Rough figures, taken from calculations and perturbed at random

Al2O3, Cl_O–V_O complex in the +3 charge state, θ-phase by approximate r2SCAN => long-range migration barrier (along [0 1 0]) 2.44 eV